Estimated by a model fitted to DFT

{"formula": "Pmmn TaNi3(001) on Im-3m V(110)", "xc": "ML-r2SCAN+rVV10", "work of separation W_sep [J m-2]": 5.15}
{"formula": "Si(111)/AgTcO4(112) interface", "xc": "ML-r2SCAN+rVV10", "work of separation W_sep [J m-2]": 2.32}
{"formula": "BaZnO2(01-12)/Li2S(110) interface", "xc": "ML-r2SCAN+rVV10", "work of separation W_sep [J m-2]": 0.97}
{"formula": "V2AlC(0001)/cubic La(100) interface", "xc": "ML-r2SCAN+rVV10", "work of separation W_sep [J m-2]": 2.96}